Values estimated by a neural network for materials that may not exist:

ML-r2SCAN run on amorphous SiO2/HfO2 with a mixed-oxide dipole layer (75% P, 25% Mg) (remark: a learned potential made the glass; this method failed a lab check; the HfO2 is largely crystalline) finished: threshold voltage shift ΔVth = -0.414 V
ML-r2SCAN+rVV10 run on Zn(0001)/berlinite-type GaPO4(01−12) interface (remark: this method failed a lab check) finished: work of separation = 0.47 J/m²
ML-r2SCAN with HSE06 band edges run on WC on a SiGe(100) substrate (remark: this method failed a lab check) finished: ΦBn = 0.66 eV
ML-r2SCAN run on hexagonal Ge1 Ni3 V2 (P63/mmc, no. 194) finished: estimated band-gap energy = 0.00 eV
ML-r2SCAN run on Sc2BN3 (P21/c) finished: estimated band-gap energy = 1.50 eV
ML-r2SCAN run on BaUO2(PO4)F (P21/c) finished: incompressibility = 61 GPa
ML-r2SCAN+rVV10 run on a-CaMgHfOx (Ca:Mg:Hf = 79:11:10) (remark: a learned potential made the glass) finished: tensile modulus = 80 GPa
ML-r2SCAN+U run on CdCaNi(AsO4)2 (P-1) (remark: without LO-TO splitting) finished: highest-frequency Γ mode without LO–TO splitting = 884 1/cm
ML-r2SCAN, from the Fermi surface run on orthorhombic Co7 Mo1 Pd8 Sn1 V7 (Pmma, no. 51) finished: ⟨ħω_p⟩ = 2.45 eV
ML-r2SCAN run on P2O5 (Pmmn) finished: incompressibility = 72 GPa
ML-r2SCAN+rVV10 run on SbS (P63mc), neutral Sb vacancy, Sb-rich finished: defect formation enthalpy ΔHf = 0.20 eV
ML-r2SCAN run on orthorhombic Ir1 O16 Zr7 (Immm, no. 71), neutral v_Ir center, Ir-rich finished: defect formation enthalpy ΔHf = 4.05 eV